Neural-network predictions for real and hypothetical materials (not simulated directly)

ML-DFT (r2SCAN) gives Mn4Co5As5 (space group I-4) a Young's modulus of 155 GPa.
ML-DFT (r2SCAN) gives Sr4PdPt4Cd (space group C2/m) a density of 9.3 g/cm³.